P4_2/mnm TaO2 (100)/Amm2 La4O4Se3 (110) Schottky contact / ML-r2SCAN+rVV10 with HSE06 band edges (remark: this method failed a lab check) / n-type Schottky barrier height 0.4 eV
Fm-3m Co2FeAl (110)/Pnma SrHfO3 (001) Schottky contact, coincidence cell 2 / ML-r2SCAN+rVV10 with HSE06 band edges (remark: this method failed a lab check) / n-type Schottky barrier height 1.8 eV
P4/mmm TiAl(101) on P21/c La2SiO5(010), fit 2 / ML-r2SCAN+rVV10 with HSE06 band edges (remark: this method failed a lab check) / n-type Schottky barrier height 1.8 eV
Fm-3m TbAs(100) on P41212 SiO2(001) / ML-r2SCAN+rVV10 with HSE06 band edges (remark: this method failed a lab check; 4f levels left out) / n-type Schottky barrier height 3.3 eV
R-3m PdCoO2 (0001)/P-3m1 CaZn2As2 (0001) Schottky contact / ML-r2SCAN+rVV10 with HSE06 band edges (remark: this method failed a lab check) / n-type Schottky barrier height 0.6 eV
Pm-3m TmTl(100) on P4/nmm SnO(001) / ML-r2SCAN+rVV10 with HSE06 band edges (remark: this method failed a lab check; 4f levels left out) / n-type Schottky barrier height -0.1 eV
P-3m1 Ti2O (0001)/Cmcm La3TaO7 (110) Schottky contact / ML-r2SCAN+rVV10 with HSE06 band edges (remark: this method failed a lab check) / n-type Schottky barrier height 1.1 eV
P6_3/mmc Mg (0001)/Pm-3m SrTiO3 (100) Schottky contact / ML-r2SCAN+rVV10 with HSE06 band edges (remark: this method failed a lab check) / n-type Schottky barrier height 0.1 eV
Pnma Ni2Si (101)/Fm-3m CaS (100) Schottky contact / ML-r2SCAN+rVV10 with HSE06 band edges (remark: this method failed a lab check) / n-type Schottky barrier height 1.1 eV
I4/mmm Pt2Si(100) on R-3c RhF3(10-14) / ML-r2SCAN+rVV10 with HSE06 band edges (remark: this method failed a lab check) / n-type Schottky barrier height 1.7 eV
P6_3mc MoN (10-11)/Fm-3m Na2Te (111) Schottky contact / ML-r2SCAN+rVV10 with HSE06 band edges (remark: this method failed a lab check) / n-type Schottky barrier height 0.3 eV
Pm-3m FeNi3 (100)/Fm-3m BaSe (100) Schottky contact / ML-r2SCAN+rVV10 with HSE06 band edges (remark: this method failed a lab check) / n-type Schottky barrier height 0.3 eV
I4/mmm Gd2BiO2 (001)/R-3c Al2O3 (0001) Schottky contact / ML-r2SCAN+rVV10 with HSE06 band edges (remark: this method failed a lab check; 4f levels left out) / n-type Schottky barrier height 3.3 eV
Fm-3m Pd (111)/Cccm SrGa2Te4 (010) Schottky contact / ML-r2SCAN+rVV10 with HSE06 band edges (remark: this method failed a lab check) / n-type Schottky barrier height 0.0 eV
Fm-3m Th (111)/P6_3/mmc LiNbO2 (0001) Schottky contact / ML-r2SCAN+rVV10 with HSE06 band edges (remark: this method failed a lab check) / n-type Schottky barrier height 2.2 eV
P6_3/mmc Co (10-11)/I-42m Ag2BaGeS4 (001) Schottky contact / ML-r2SCAN+rVV10 with HSE06 band edges (remark: this method failed a lab check) / n-type Schottky barrier height 0.9 eV
P4_2/mnm IrO2 (110)/P-3m1 Sm2O2S (01-11) Schottky contact / ML-r2SCAN+rVV10 with HSE06 band edges (remark: this method failed a lab check; 4f levels left out) / n-type Schottky barrier height 2.7 eV
Fm-3m LaMg3(110) on C2/c Bi2Ti4O11(100) / ML-r2SCAN+rVV10 with HSE06 band edges (remark: this method failed a lab check) / n-type Schottky barrier height 0.3 eV
Fm-3m Pt (111)/Fm-3m Cs2ZrCl6 (110) Schottky contact / ML-r2SCAN+rVV10 with HSE06 band edges (remark: this method failed a lab check) / n-type Schottky barrier height 1.6 eV
P-6m2 WN (0001)/Fd-3m Ge (111) Schottky contact / ML-r2SCAN+rVV10 with HSE06 band edges (remark: this method failed a lab check) / n-type Schottky barrier height 0.6 eV
P-3m1 Sc2C(0001) on Fd-3m C(110) / ML-r2SCAN+rVV10 with HSE06 band edges (remark: this method failed a lab check) / n-type Schottky barrier height 4.4 eV
P4/mmm Sr2Nb5O9 (001)/R-3m CdCl2 (0001) Schottky contact / ML-r2SCAN+rVV10 with HSE06 band edges (remark: this method failed a lab check) / n-type Schottky barrier height 0.1 eV
Fm-3m Cu(111) on P4/nmm BaHfN2(001) / ML-r2SCAN+rVV10 with HSE06 band edges (remark: this method failed a lab check) / n-type Schottky barrier height 1.7 eV
Fd-3m LuRh2 (110)/F-43m CdTe (110) Schottky contact / ML-r2SCAN+rVV10 with HSE06 band edges (remark: this method failed a lab check) / n-type Schottky barrier height 0.2 eV